Estimated by a model fitted to DFT

estimated r²SCAN+rVV10 run on Pd7Se4(110) [P21212] with a CoSn(10-10) [P6/mmm] overlayer finished: work of interfacial separation = 2.99 J m-2
estimated r²SCAN+rVV10 run on P42/mnm MoO2(101) on P63/mmc TiSe(10-10) finished: work of interfacial separation = 1.06 J m-2
estimated r²SCAN+rVV10 run on SrN6(011) [Fddd] with a Ni3Se2(10-11) [R32] overlayer (remark: this method failed a lab check: work of separation) finished: work of interfacial separation = 0.45 J m-2
estimated r²SCAN+rVV10 run on Ta2C(01-11) [P-3m1] with a Rh(110) [Fm-3m] overlayer finished: work of interfacial separation = 4.71 J m-2
estimated r²SCAN+rVV10 run on Zr-terminated aluminium diboride-type ZrB2(0001) with a Ta(110) overlayer (remark: this method has passed no lab check, and failed one on pairs that react) finished: work of separation (WoS) = 4.6 J m-2
estimated r²SCAN+rVV10 run on ErMg(110) [Pm-3m] with an Os(10-11) [P63/mmc] overlayer finished: work of interfacial separation = 4.18 J m-2
estimated r²SCAN+rVV10 run on NbAs(101) [I41md] with a Mo3Si(111) [Pm-3n] overlayer finished: work of interfacial separation = 3.71 J m-2
estimated r²SCAN+rVV10 run on Ti3AlN(100) [Pm-3m] with an Y2C3(100) [I-43d] overlayer finished: work of interfacial separation = 2.45 J m-2
estimated r²SCAN+rVV10 run on F-43m ErAuSn(110) on Pbcn AlTaO4(010) finished: work of interfacial separation = 1.47 J m-2
estimated r²SCAN+rVV10 run on SrMg2Sb2(0001) [P-3m1] with a Mo3B2(110) [P4/mbm] overlayer (remark: this method failed a lab check: work of separation) finished: work of interfacial separation = 1.89 J m-2
estimated r²SCAN+rVV10 run on BaH2(011) [Pnma] with a Nb3B4(101) [Immm] overlayer (remark: this method failed a lab check: work of separation) finished: work of interfacial separation = 1.76 J m-2
estimated r²SCAN+rVV10 run on ZnS(0001)B [P63mc] with a Pd(110) [Fm-3m] overlayer (remark: this method failed a lab check: work of separation) finished: work of interfacial separation = 1.69 J m-2